Estimates, from a fitted model

Columns: ML-estimated highest phonon frequency [cm⁻¹]; ML-estimated thermal conductivity [W/m·K]
La$_{2}$Cr$_{3}$B$_{7}$: 851 13.3
N$_{18}$Na$_{2}$Sn$_{17}$: 674 8.1
Ru12O29: 749 11.0
Al$_{4}$La$_{2}$O$_{9}$: 891 5.8
NdSc$_{3}$(BO$_{3}$)$_{4}$: 1340 5.5
OGe: 571 6.4
Nb$_{0.8265}$Ta$_{0.0435}$B$_{2}$: 831 80
Y$_{0.95}$Al$_{0.05}$H$_{1.92}$: 1184 30.1
Cu$_{2}$OI$_{1.98}$Cl$_{0.02}$: 578 0.87
BaMg(BiO3)2 (R-3): 617 1.69
MgAl2: 293 149
ordered Li$_{0.5}$Na$_{1.5}$GeO$_{3}$: 849 2.96
LiAl$_{2}$Ag: 368 74
MgReH$_{9}$: 2242 3.05
EuAlAu: 230 11.5
Ca$_{3}$Al$_{3}$Ag$_{3}$H$_{6}$N$_{8}$: 2151 2.34
TeFe$_{2}$S$_{6}$: 441 3.14
RbNaF$_{3}$ (#140): 406 1.58
ErNbO4: 816 2.92
La$_{2}$Ir$_{2}$O$_{6.96}$Se$_{0.04}$: 664 2.91
Na2Co(WO4)2: 918 2.26
Ca$_{6}$MnO$_{8}$: 555 4.65
Ba2NiSi3: 435 5.2
CdAg2SnTe4: 184 1.03